# A fitted model's guesses

Calculations on the (011) facet of monoclinic Zr$_{2}$Ga$_{2}$O$_{7}$ (P2$_{1}$/m, #11) with ML-DFT (r2SCAN) yield a surface energy σ of 0.97 J m⁻².
With ML-DFT (r2SCAN), we obtain for the (101) facet of orthorhombic Nb$_{3}$KO$_{8}$ (Ibam, #72) a surface energy σ of 0.74 J m⁻².
With ML-r²SCAN+rVV10, we obtain for the (11-24) facet of trigonal OsMgBr$_{6}$ (P-31c, #163) a surface energy σ of 0.21 J m⁻².
With ML-r²SCAN+rVV10, we obtain for the (102) facet of triclinic Y$_{3}$Ca$_{3}$N$_{5}$ (P-1, #2) a surface energy σ of 1.12 J m⁻².
Calculations on the (11-20) facet of hexagonal Cd$_{12}$Au$_{7}$K$_{2}$ (P-6, #174) with ML-DFT (r2SCAN) yield a surface energy σ of 0.58 J m⁻².
Calculations on the (112) surface of Bi2ScO4I (P4/mmm) with ML-r²SCAN+rVV10 yield a surface energy σ of 0.72 J m⁻².
With ML-DFT-PBEsol, we obtain for the (331) facet of cubic Mo$_{9}$Co$_{3}$Ti$_{4}$Zr$_{14}$ (P-43m, #215) a surface energy σ of 2.22 J m⁻².
Calculations on the (20-21) facet of hexagonal Co$_{6}$CuGe$_{6}$ (P6/mmm, #191) with ML-DFT (r2SCAN) yield a surface energy σ of 1.61 J m⁻².
With ML-DFT (r2SCAN), we obtain for the (001) facet of orthorhombic PtTi$_{2}$N (Cmcm, #63) a surface energy σ of 1.92 J m⁻².
With ML-r²SCAN+rVV10, we obtain for the (101) surface of CsFeBr2 (P2) a surface energy σ of 0.18 J m⁻².
Calculations on the (100) facet of monoclinic ordered In$_{0.5}$Al$_{0.5}$Sb$_{0.25}$As$_{0.75}$ (C2, #5) with ML-r²SCAN+rVV10 yield a surface energy σ of 0.80 J m⁻².
With ML-DFT (r2SCAN), we obtain for the (112) facet of tetragonal Ir$_{4}$ReScFrGe$_{2}$ (P4/mmm, #123) a surface energy σ of 1.20 J m⁻².